Properties predicted by machine learning for known or invented materials.

compound, symmetry, functional, remark, minimum lattice thermal conductivity [W/m·K]
ordered Hf0.5Zr0.5Ni2, F-43m, ML-r2SCAN, "probably metallic, and in good metals electrons carry most of the heat", 1.10
Ti3Co4Cu, R-3m, ML-r2SCAN, "probably metallic, and in good metals electrons carry most of the heat", 1.31
TiTaGeFe, F-43m, ML-r2SCAN, "probably metallic, and in good metals electrons carry most of the heat", 0.96
Al6Cu5Ag5Rh6, C2/m, ML-r2SCAN, "probably metallic, and in good metals electrons carry most of the heat", 0.97
Pu4GePSe2, P2/m, ML-r2SCAN, "probably metallic, and in good metals electrons carry most of the heat", 0.499
FeIr6In5, Cmmm, ML-r2SCAN, "probably metallic, and in good metals electrons carry most of the heat", 0.770
Ti6GaSi, P-6m2, ML-r2SCAN, "probably metallic, and in good metals electrons carry most of the heat", 1.02
Sc2TiIn3, Cmmm, ML-r2SCAN, "probably metallic, and in good metals electrons carry most of the heat", 0.756
hafnium dinitride, I4/mmm, ML-r2SCAN, "probably metallic, and in good metals electrons carry most of the heat", 1.26
PrRu2In, Fm-3m, ML-r2SCAN, "probably metallic, and in good metals electrons carry most of the heat", 0.666
GeBi4Se4, P-3m1, ML-r²SCAN+rVV10, -, 0.357
ScPd4Ga6, P-6m2, ML-r2SCAN, "probably metallic, and in good metals electrons carry most of the heat", 0.658
InAsO3, C2/m, ML-r2SCAN, -, 0.85
Sr2LaAu4Ga3, P-4m2, ML-r2SCAN, "probably metallic, and in good metals electrons carry most of the heat", 0.406
RhPd3ZnIn3, R-3m, ML-r2SCAN, "probably metallic, and in good metals electrons carry most of the heat", 0.659
URu2Si2, I4/mmm, ML-r2SCAN, "probably metallic, and in good metals electrons carry most of the heat", 0.97